# Predictions of a model fitted to DFT for possibly hypothetical materials (not simulated directly)

Calculations on a-Sb37Ti29S34 with ML-r²SCAN+rVV10 (remark: a learned potential made the glass) yield a formation energy per atom of -0.6 eV per atom.
With ML-r²SCAN+rVV10, we obtain for amorphous 69.5SnO2–22Ta2O5–8.5ZnO (mol%) (remark: a learned potential made the glass) a Young's modulus of 114 GPa.
Calculations on the (01-12) surface plane of LiZr2(AsS4)3 [R-3c, #167] (from the bulk band edges) with ML-r2SCAN meta-GGA yield an IP of 6.5 eV.
With ML-r2SCAN meta-GGA, we obtain for a neutral As-site vacancy (VAs) in LiIn3As2Se2 [P-4m2, #115] (As-rich limit) an energy of formation of 2.8 eV.